Estimates for ideal, clean interfaces

[ML-r2SCAN+rVV10] rhombohedral BiAlO3(11-20) deposited on rhombohedral ZnPtF6(01-12): separation work = 1.51 J m⁻²